# Neural-network predictions

tetragonal Ni9Zn2Ge (space group #123); ML-r2SCAN; shear wave velocity 3.07 km s⁻¹
monoclinic CaZnSiS4 (space group #7); ML-r2SCAN; shear wave velocity 2.60 km s⁻¹
hexagonal Cr2NdTe6 (space group #186); ML-r²SCAN+rVV10; shear wave velocity 1.45 km s⁻¹
Li4SnBi10 (space group R3m); ML-r2SCAN; shear wave velocity 1.21 km s⁻¹
tetragonal NdTh4H4 (space group #86); ML-r2SCAN; shear wave velocity 1.77 km s⁻¹
rhombohedral VNb4S10 (space group #160); ML-r²SCAN+rVV10; shear wave velocity 2.66 km s⁻¹
Ge2S3 (space group C2/m); ML-r2SCAN; shear wave velocity 1.83 km s⁻¹
orthorhombic ScVB4 (space group #71); ML-r2SCAN; shear wave velocity 6.56 km s⁻¹
tetragonal Mg10Zr12Al3Cu3 (space group #82); ML-r2SCAN; shear wave velocity 2.91 km s⁻¹
orthorhombic Y3Te4Al7 (space group #42); ML-r2SCAN; shear wave velocity 2.64 km s⁻¹
tetragonal W8Mo (space group #139); ML-r2SCAN; shear wave velocity 2.97 km s⁻¹
tetragonal Sc2RhGe (space group #123); ML-r2SCAN; shear wave velocity 2.40 km s⁻¹
Zr3Ga4Ge2 (space group C2/m); ML-r2SCAN; shear wave velocity 2.93 km s⁻¹
orthorhombic Rb3SbO4 (space group #62); ML-r2SCAN; shear wave velocity 1.77 km s⁻¹
cubic CsSrSbO3 (space group #198); ML-r2SCAN; shear wave velocity 1.65 km s⁻¹
Ti4KCu (space group P4/mmm); ML-r2SCAN; shear wave velocity 2.68 km s⁻¹
orthorhombic Ti6NbBi (space group #38); ML-r2SCAN; shear wave velocity 2.38 km s⁻¹
hexagonal La6Ga7CuAgO7 (space group #189); ML-r2SCAN; shear wave velocity 2.40 km s⁻¹
ZnMn3Cr8S16 (space group R3m); ML-r2SCAN; shear wave velocity 3.15 km s⁻¹
orthorhombic Zr3Ni2Hf6 (space group #59); ML-r2SCAN; shear wave velocity 2.10 km s⁻¹
tetragonal TiV2Cu9 (space group #123); ML-r2SCAN; shear wave velocity 2.72 km s⁻¹
cubic AlGa3B (space group #221); ML-r2SCAN; shear wave velocity 2.71 km s⁻¹
orthorhombic Sr4YSiGe3 (space group #35); ML-r2SCAN; shear wave velocity 2.55 km s⁻¹
monoclinic NiPtSb (space group #11); ML-r2SCAN; shear wave velocity 1.75 km s⁻¹
monoclinic Cu3Au8Ga2 (space group #10); ML-r2SCAN; shear wave velocity 1.21 km s⁻¹
monoclinic Sc4Hf2Ga5 (space group #10); ML-r2SCAN; shear wave velocity 2.77 km s⁻¹
trigonal SrMgPd2P2 (space group #164); ML-r2SCAN; shear wave velocity 2.53 km s⁻¹
monoclinic Tl6Nb5 (space group #12); ML-r2SCAN; shear wave velocity 1.44 km s⁻¹
tetragonal Sc2CoZn (space group #123); ML-r2SCAN; shear wave velocity 3.24 km s⁻¹
monoclinic Sr3In2Bi4 (space group #15); ML-r²SCAN+rVV10; shear wave velocity 1.55 km s⁻¹
orthorhombic Sr10Ga2Co3C5 (space group #63); ML-r2SCAN; shear wave velocity 2.33 km s⁻¹
Y5Sc18Zn3Au10 (space group I-4m2); ML-r2SCAN; shear wave velocity 2.16 km s⁻¹